Estimated by a model fitted to DFT

ML-estimated HSE06 gives Nb substituting for Hf next to an extra, interstitial Na atom in monoclinic HfO2 (remark: shallow levels aren't counted) a thermodynamic charge transition level (+2/+1) from the valence band of 3.49 eV.
estimated HSE06 gives Sc on Hf's site next to Si on O's site in Hf0.5Zr0.5O2 in hafnia's polar orthorhombic form, with Hf and Zr in alternate (001) planes (remark: shallow levels aren't counted) a thermodynamic +3/+1 level above the valence band of 3.03 eV.